{"compound": "Br2Cl4Rb2Sn", "space_group": "I4/mmm", "method": "ML-r2SCAN+rVV10", "formation energy [eV/atom]": -1.68}
{"compound": "film of cubic zinc sulfide (110) on Rb2PtS2 (013), coincidence cell 3", "method": "ML-r2SCAN+rVV10", "remark": "this method failed a lab check", "work of separation [J/m²]": 0.48}
{"compound": "Al2Sr5", "space_group": "Ibam", "method": "ML-r²SCAN", "shear modulus [GPa]": 13.3}
{"compound": "PdRh8Y3", "space_group": "R3m", "method": "ML-r²SCAN", "formation energy [eV/atom]": -0.58}
{"compound": "HfNi2Rh(112)", "space_group": "P4/mmm", "method": "ML-r²SCAN", "surface energy [J/m2]": 2.44}
{"compound": "Si1−xGex (x = 0.90625)/Si1−xGex (x = 0.96875) heterojunction, coherently strained to (110)-oriented Si0.5Ge0.5", "method": "ML-HSE06 + spin-orbit coupling", "remark": "this method failed a lab check", "hole barrier from the first layer into the second [eV]": -0.07}
{"compound": "Sb (elemental antimony)", "space_group": "R-3m", "system": "dilute Cu impurity", "method": "ML-r2SCAN+rVV10", "heat of solution from its element [eV]": 1.14}
{"compound": "AgMg(110) on Bi2O3(010) (bismite structure)", "method": "ML-r2SCAN+rVV10", "remark": "this method failed a lab check", "work of separation [J/m²]": 0.90}
{"compound": "Hg7ZnTe8", "space_group": "F-43m", "system": "B on Te's site", "method": "an ML model of the study of a defect (r2SCAN+rVV10, against HSE06's band edges, with one trapped carrier's self-interaction removed)", "remark": "further charges may be stable", "defect's formation energy in mid-gap, under the growth that favours it [eV]": 3.80}
{"compound": "Ca2Ge4Pd6Sr4Zn", "space_group": "C2", "method": "ML-r²SCAN", "formation energy [eV/atom]": -0.74}
{"compound": "GaAs1−xPx (x = 0.0625)/In0.6875Al0.0625Ga0.25P heterojunction, coherently strained to (110)-oriented InP", "method": "ML-HSE06 + spin-orbit coupling", "remark": "this method failed a lab check", "electron barrier from the first layer into the second [eV]": 0.28}
{"compound": "ZnMnS2", "space_group": "R3m", "system": "neutral S vacancy, S-rich", "method": "ML-r²SCAN", "formation energy [eV]": 3.93}
{"compound": "monolayer zirconium trisulfide supported on palladium (110)", "method": "ML-r2SCAN+rVV10 with HSE06 band edges", "remark": "this method failed a lab check", "electron barrier [eV]": 0.47}
{"compound": "Sb3Sr3V", "space_group": "P-1", "method": "ML-r²SCAN", "estimated band gap [eV]": 0.29}
{"compound": "Ba2Ge3Hf4Li", "space_group": "P-4m2", "method": "ML-r²SCAN", "plasma frequency [eV]": 2.30}
{"compound": "Ti2Pd/zinc oxide (000-1)", "method": "ML-r²SCAN", "interface energy [J/m²]": -3.57}
{"compound": "Pm (0001)/lead tetrafluoride (001) stack", "method": "ML-r2SCAN+rVV10 with HSE06 band edges", "remark": "this method failed a lab check; 4f levels left out", "electron barrier [eV]": -0.06}
{"compound": "GeIKO6(11-21)", "space_group": "P312", "method": "ML-r2SCAN+rVV10", "surface energy [J/m2]": 0.85}
{"compound": "a-As0.53S0.47", "method": "ML-HSE06", "remark": "a learned potential made the glass", "estimated gap without tail states [eV]": 2.37}
{"compound": "Au2Cs3KO", "space_group": "Immm", "system": "vacancy-mediated cesium self-diffusion, ion charge: 1, path: the easiest", "method": "ML-HSE06 on a learned potential's paths", "migration barrier [eV]": 0.30}
{"compound": "Te2S3", "space_group": "P3221", "system": "(0001) surface", "method": "ML-r2SCAN+rVV10", "surface energy [J/m2]": 0.15}
{"compound": "Rh (elemental rhodium)", "space_group": "Fm-3m", "system": "dilute Bi impurity", "method": "ML-r²SCAN", "heat of solution from its element [eV]": 0.99}
{"compound": "Ca2La2MgTi3O12", "space_group": "P21/c", "method": "ML-G0W0 with spin-orbit coupling", "estimated band gap [eV]": 4.22}
{"compound": "film of ruthenium aluminide (110) on palladium silicide (11−21)", "method": "ML-r2SCAN+rVV10", "remark": "this method failed a lab check", "work of separation [J/m²]": 3.56}